- cadmium sulfide (0001) with a lutetium monosilicide overlayer: ML-r²SCAN with HSE06 band edges (remark: this method failed a lab check) n-type Schottky barrier -0.38 eV
- Pd3Sn on InAs(001): ML-r²SCAN with HSE06 band edges (remark: this method failed a lab check) n-type Schottky barrier -0.32 eV
- gallium antimonide (110) with an AuSn overlayer: ML-r²SCAN with HSE06 band edges (remark: this method failed a lab check) n-type Schottky barrier 0.47 eV
- 4H-SiC(0001) with a gadolinium monosilicide overlayer: ML-r²SCAN with HSE06 band edges (remark: this method failed a lab check; 4f levels left out) n-type Schottky barrier 0.98 eV